Estimates only: a machine-learned model predicted what each named method would give, and no value below is a calculation or measurement. Some random noise has been added.

Evaluating the interfacial dopant segregation energy for C substituting for Ge at the Ge(111) face beneath a layer of ZrSi₂ (remark: an idealized interface) with surrogate DFT (r2SCAN) gives -1.41 eV.
Note on one Te atom in place of a host Si atom at an interface site in the VGe₂/Si(100) stack (remark: an idealized interface): best-site segregation energy (interface minus semiconductor interior) with surrogate DFT (r2SCAN) is -2.4 eV.
The surrogate hybrid DFT (HSE06) data give the binding energy Eb (isolated defects minus complex) for neutral pair from neutral constituents for a H–Sb defect pair (H(N)–Sb(Al)) in 2H-AlN as about 4.18 eV.
The work of adhesion (energy per area to part the interface into relaxed surfaces, leaving the impurity where the energy is lower) that surrogate DFT (r2SCAN) assigns to an overlayer of Sn(100) on ZnWO₄(010) (wolframite type) with 1.2e15 O atoms per square centimetre at the buried interface (remark: not checked against measurements) is 0.0 J/m2.
In this work, the Eb (isolated defects minus complex) for neutral pair from neutral constituents for Hf on Si's site next to Ta on Si's site in diamond cubic Si (Fd-3m) at the surrogate hybrid DFT (HSE06) level is 2.62 eV.
For Ag(001) on Ta-terminated Ta₂B(001) (CuAl2 type) with 12.0 Cl atoms per square nanometre where the two meet (remark: not checked against measurements), the relaxed separation work expected from surrogate DFT (r2SCAN) is 0.0 J/m2.
System: Pt on Ge's site next to Te on Ge's site in diamond-cubic Ge (Fd-3m); functional: surrogate hybrid DFT (HSE06); binding energy (positive if they attract) (between neutral defects): about 1.92 eV.
The predicted E_b for neutral defects (positive if bound) for the Si–vacancy complex (Si_Ca–V_F) in fluorite CaF₂, using surrogate hybrid DFT (HSE06), is -0.8 eV.
Result for the (Pt_Ge–W_Ge) defect complex in zincblende SiGe (ordered alloy), surrogate hybrid DFT (HSE06) level, pairing energy (energy released on pairing) for neutral pair from neutral constituents: 0.82 eV.
The short answer is that the surrogate hybrid DFT (HSE06) binding energy (positive if they attract) (between neutral defects) for the (Naᵢ–C_{Se}) defect complex in 2H-tungsten diselenide is 1.6 eV.
